Estimated by a model fitted to DFT

ML-r2SCAN gives N migration by the interstitial mechanism in In2O3 (space group Ia-3) (bixbyite, charge -3) a migration barrier of 2.15 eV.